Estimated by a model fitted to DFT

1. beta-Ga2O3 (C2/m), Mo on Ga's site next to interstitial Ni: ML-estimated HSE06 hybrid DFT (remark: shallow levels aren't counted) transition level above valence band (+4/+3) 1.39 eV
2. β-Si3N4, C diffusing interstitially, 2- charge state: ML-r2SCAN meta-GGA migration barrier 1.05 eV
3. diamond cubic Si (Fd-3m), Be(i)-Cr(i) complex: surrogate HSE06 hybrid DFT (remark: shallow levels aren't counted) transition level above valence band (+2/+1) 0.01 eV
4. 4H-SiC, P diffusing interstitially, neutral charge state: surrogate r2SCAN meta-GGA migration barrier 1.36 eV
5. zinc-blende InP, Ru diffusing interstitially, 1+ charge state: ML-HSE06 hybrid DFT migration barrier 0.9 eV
6. 2H-MoS2 (P6_3/mmc), Al(Mo)-Ta(Mo) complex: ML-predicted HSE06 hybrid DFT binding energy (positive if they attract) (Al_Mo(-1) + Ta_Mo(-1) → Al_Mo–Ta_Mo(-2)) -0.46 eV
7. B3 AlAs, Ag(Al)-Sr(Al) complex: ML-predicted HSE06 hybrid DFT binding energy (positive if they attract) (Ag_Al(0) + Sr_Al(+1) → Ag_Al–Sr_Al(+1)) 0.39 eV
8. alpha-Al2O3 (R-3c), C(O)-O(i) complex: ML-estimated HSE06 hybrid DFT (remark: shallow levels aren't counted) transition level above valence band (+1/0) 3.27 eV
9. Co (P63/mmc), Ni migration by the vacancy mechanism, hcp, on Co's site, paired with a vacancy of Co: ML-predicted r2SCAN meta-GGA migration barrier 0.82 eV
10. wurtzite BeO (P63mc), Se on O's site next to Zn on Be's site: ML-estimated HSE06 hybrid DFT binding energy (positive if they attract) (Fermi level at the valence band's top) -0.44 eV
11. rutile SnO2 (P4_2/mnm), Cd(Sn)-v(Sn) complex: surrogate HSE06 hybrid DFT binding energy (positive if they attract) (Cd_Sn(0) + v_Sn(0) → Cd_Sn–v_Sn(0)) 2.05 eV
12. LaAlO3 (R-3c), Be migration by the interstitial mechanism, rhombohedral, charge +2: surrogate r2SCAN meta-GGA migration barrier 1.34 eV
13. anatase TiO2, P diffusing interstitially, 1- charge state: ML-r2SCAN meta-GGA migration barrier 1.47 eV
14. o-HfO2 (Pca2_1), Ca(Hf)-S(O) complex: surrogate HSE06 hybrid DFT (remark: shallow levels aren't counted) transition level above valence band (+2/0) 1.9 eV
15. zinc-blende ZnSe, S(Se)-H(i) complex: ML-HSE06 hybrid DFT binding energy (positive if they attract) (Fermi level at the conduction band's bottom) 0.29 eV
16. HfZrO4 (Pc), C(Hf)-Sb(Zr) complex, ordered alloy phase: ML-predicted HSE06 hybrid DFT binding energy (positive if they attract) (C_Hf(-4) + Sb_Zr(-1) → C_Hf–Sb_Zr(-5)) 0.59 eV